{"formula": "InAs/InxGa1−xAs (x = 0.4375) heterostructure, strained to InAs (110)", "xc": "ML-HSE06 + spin-orbit coupling", "remark": "this method failed a lab check", "hole barrier from the first layer into the second [eV]": -0.15}
{"formula": "In0.1875Al0.0625Ga0.75As/GaAs heterostructure, strained to Si0.5Ge0.5 (110)", "xc": "ML-HSE06 + spin-orbit coupling", "remark": "this method failed a lab check", "hole barrier from the first layer into the second [eV]": 0.08}